1. largely disordered Al3Cu gate electrode on a-ZrO2, with 7 O/nm² at the interface: ML-DFT-r2SCAN (remark: a learned potential made the glass) unrelaxed work of separation 3.52 J/m²
2. TiN/Ge (110) interface: ML-DFT-r2SCAN interface energy 1.91 J/m²
3. Y6Zr3MnSn6 (P312), (11-21) slab: ML-DFT-r2SCAN work function 3.72 eV
4. La7ScZr6C14 (R-3): ML-DFT-r2SCAN shear modulus 69 GPa
5. Ba3AgPoTe2F13 (P-1): ML-r2SCAN+rVV10 mean electron effective mass 3.0 m_e
6. Na3Sb (0001)/MoSe2 (0001) interface, coincidence cell 2: ML-r2SCAN+rVV10 with HSE06 band edges valence offset (film less substrate) 1.06 eV
7. BeTe (110)/AlGaAs2 (112) [zincblende (110)] interface, coincidence cell 2: ML-r2SCAN+rVV10 with HSE06 band edges valence offset (film less substrate) -0.11 eV
8. VSi2/H-terminated diamond (100) interface: ML-DFT-r2SCAN interface energy 2.35 J/m²
9. non-crystalline K37Zr24Sb16Se23: ML-r2SCAN+rVV10 (remark: a learned potential made the glass) density 4.15 g/cm³
10. Cs3NbO5 (P3121): ML-DFT-r2SCAN estimated band gap 3.77 eV
11. In12PtSe2S12 (P1): ML-DFT-r2SCAN estimated band gap 1.12 eV
12. non-crystalline 32.6Ta2O5·42.6SiO2·9.2Y2O3·15.6TiO2: ML-DFT-r2SCAN (remark: a learned potential made the glass) formation energy -3.04 eV/atom